| formula | symmetry | method | result |
|---|---|---|---|
| Sn15Ni16SiO48 | No. 127 | ML-HSE06 | high-frequency dielectric constant ε∞ 4.19 |
| Hf7As2P2(112) slab | No. 44 | ML-r2SCAN | work function Φ 3.76 eV |